Estimates, from a fitted model

Columns: ML-estimated highest phonon frequency [cm⁻¹]; ML-estimated Debye temperature [kelvins]; ML-estimated bulk modulus [gigapascals]
cubic CdSe0.36Te0.64 (No. 216) is 174, 167, 46
KC2Rh is 1860, 259, 42
SeF6 is 836, 152, 6.9
CaIr0.6Rh0.4O3 is 677, 408, 170
O4N is 1903, 209, 8
Nd2(MoSe4)3 is 337, 195, 38
BaPO3 is 1053, 325, 57
GdGa3B4S12 is 877, 307, 48
orthorhombic TbAg4F8 (No. 62) is 474, 202, 63
BaSb2O4 is 716, 218, 28
Ge4Mo2O9 is 845, 326, 46
ZnLi2H4 is 1498, 533, 26
monoclinic FeK3S3 (No. 12) is 381, 230, 23
CuAuSe5 is 242, 200, 36
CaIr0.28Pt0.72O3 (Cmcm) is 681, 378, 160
FeTi2KO6 is 827, 513, 120